Surrogate-model predictions

## ZrO2, Hf in interstitial configuration in charge state 0, monoclinic
surrogate HSE06 results
activation energy for migration: 2.39 eV

## ZnS, substitutional Ni on the Zn sublattice diffusing with a Zn vacancy in charge state 0, zinc-blende
ML-predicted HSE06 results
kinetic barrier to long-range diffusion: 1.61 eV

## diamond cubic Si (space group Fd-3m), complex of the Co_i defect and the As-on-Si substitution at nearest-neighbour separation
surrogate HSE06 results
remark: shallow levels aren't counted
+1/0 level relative to the VBM: 0.85 eV

## monoclinic HfO2 (space group P21/c), Ni interstitial as a nearest neighbour of the C_i defect
surrogate HSE06 results
binding energy (positive if they attract) (C_i(0) + Ni_i(0) → C_i–Ni_i(0)): 1.16 eV

## SiC, Mg interstitial in charge state +2, 4H
ML-HSE06 results
migration barrier: 2.48 eV

## wurtzite AlN, single In atom replacing Al and one Li atom in place of a host Al atom on neighbouring sites
ML-predicted HSE06 results
remark: shallow levels aren't counted
0/-1 thermodynamic level (from VBM): 1.13 eV

## Al2O3, Ni atom at an interstitial site [+3], corundum
ML-estimated r2SCAN results
activation energy for migration: 3.41 eV

## α-quartz SiO2, 1NN complex of the Cu_Si substitutional defect with the Sn-on-Si substitution
estimated HSE06 results
charge-conserving binding energy for Cu_Si(-3) + Sn_Si(0) → Cu_Si–Sn_Si(-3): 0.35 eV